Estimates for ideal, clean interfaces

| Crystal | Functional | Remark | W_sep [J m⁻²] |
|---|---|---|---|
| Pnma PtSi(100) on P4/mmm Ba2Nb5O9(001) | surrogate r2SCAN+rVV10 | - | 1.58 |
| Pm-3m AuZn(111) on a Pnma MoO₃(100) substrate | surrogate r2SCAN+rVV10 | this method failed a lab check: work of separation | 0.99 |